Estimated by a model fitted to DFT

Crystal	System	Functional	Remark	+4/+2 thermodynamic level (from VBM) [eV]
monoclinic HfO2	nearest-neighbor pair of an extra, interstitial O atom and Te substituting for O	ML-HSE06	shallow levels aren't counted	1.47